These calculated values have been blurred a little, so none is exact

Crystal	Space group	System	Method	Remark	Result
CuAu-I ordered InGaAs2	-	S on As's site next to Si on In's site, an ordered alloy	approximate HSE06	-	binding energy (positive if they attract) (Fermi level at the conduction band's bottom) -0.3 eV
silicon	-	Ga_Si-V_Si complex	approximate HSE06	-	binding energy (positive if they attract) (Ga_Si(-1) + v_Si(+2) → Ga_Si–v_Si(+1)) 1.13 eV
wurtzite GaN	-	zinc at a gallium site beside iron replacing a gallium atom	approximate HSE06	-	complex binding energy, Fe_Ga(0) + Zn_Ga(0) → Fe_Ga–Zn_Ga(0) 0.55 eV
polar orthorhombic HfO2	-	Sc_Hf-Sr_Hf complex	approximate HSE06	-	fixed-charge binding energy for Sc_Hf(-1) + Sr_Hf(0) → Sc_Hf–Sr_Hf(-1) 0.42 eV
wurtzite ZnO	P63mc	Mg-on-Zn substitution and Cl substituting for O on neighbouring sites	approximate HSE06	-	binding energy for E_F pinned at mid-gap -0.28 eV
hexagonal BN	-	nearest-neighbor pair of interstitial H and Be in place of one B atom	approximate HSE06	-	binding energy (positive if they attract) (Fermi level at the conduction band's bottom) -0.78 eV
cubic Y2O3	Ia-3	vacancy on the O sublattice and the Al-on-Y substitution side by side	approximate HSE06	-	binding energy (attraction positive) for Al_Y(0) + v_O(+2) → Al_Y–v_O(+2) 0.99 eV
zircon-type HfSiO4	-	Si vacancy immediately neighbouring the F_O substitutional defect	approximate HSE06	the host may rearrange around F_O–v_Si(+2); a lower state of F_O–v_Si(+2) may be missing; F_O–v_Si can rearrange into a lower defect; v_Si(+2) can rearrange into a lower defect; the host may rearrange around v_Si(+2); v_Si can rearrange into a lower defect	binding energy evaluated at the valence band's top 2.92 eV
β-Ga2O3	-	complex of Cl replacing an O atom and Ge substituting for Ga	approximate HSE06	-	energy released by the reaction Cl_O(+1) + Ge_Ga(+1) + 2 e⁻ → Cl_O–Ge_Ga(0) -0.02 eV
zinc-blende InP	F-43m	complex of the Sn-on-In substitution and a vacancy on the In sublattice at nearest-neighbour separation	approximate HSE06	Sn_In–v_In(0) can rearrange into a lower defect; Sn_In–v_In can rearrange into a lower defect; v_In(0) can rearrange into a lower defect; the host may rearrange around v_In(0); v_In can rearrange into a lower defect	binding energy (positive if they attract) (between neutral defects) 1.26 eV
α-Al2O3	-	Ga at a site normally held by Al adjacent to N occupying one O site	approximate HSE06	-	energy gain upon Ga_Al(0) + N_O(-1) → Ga_Al–N_O(-1) 0.65 eV
2H-AlN	-	Hf-on-Al substitution next to a vacancy on the N sublattice	approximate HSE06	-	fixed-charge binding energy for Hf_Al(+1) + v_N(+2) → Hf_Al–v_N(+3) -0.97 eV